Estimates, from a fitted model

# ML-estimated forbidden gap [electronvolts]; ML-estimated thermal conductivity [W/(cm K)]; ML-estimated θ_D [K]
rubidium silver chloride (Rb2AgCl3): 4.46 0.0058 160
niobium silver nitride (NbAgN2): 1.52 0.074 340
Rb3Na0.99Li0.01Mo2O8: 4.73 0.0143 260
orthorhombic tin zirconium iridium selenide (SnZr0.91Ir0.09Se3) (Pnma): 0.84 0.0119 190
silver lithium palladium oxide (Ag1.2Li0.8PdO2): 1.03 0.0245 240
FeSbTe: 0.17 0.0484 360
Eu2Gd4Zr3Zn3O17: 3.60 0.0217 420
Sb0.8Bi0.2SeBr: 1.69 0.0068 150
La2YbNbO7: 3.66 0.0155 400
TbAgTe2: 1.15 0.0091 180
Ca2Sb2Se3O2: 1.43 0.0127 220
monoclinic ZnSbO3 (C2/m): 3.07 0.0299 350
potassium europium selenide (KEuSe2): 1.49 0.0195 200
bismuth tin oxide (Bi2SnO4): 2.22 0.0156 250
Hg3Br2F12: 3.92 0.0062 150
cesium lanthanum silver sulfide (CsLa2Ag3S5): 2.40 0.0057 220
Ag3OI: 1.18 0.00444 140
zinc cobalt sulfide (Zn0.96Co0.04S): 3.49 0.094 340
lead calcium sulfide (Pb0.95Ca0.05S): 0.58 0.0153 200
Li2Al2SiS6: 4.43 0.0265 370
bismuth magnesium antimonide (Bi1.75Mg3Sb0.25): 0.14 0.0124 180
NaYSiSe4: 2.70 0.0122 210
thallium indium phosphide (Tl3InP2): 0.39 0.0436 140
Ba0.98KSr0.02B5O9: 4.09 0.0279 380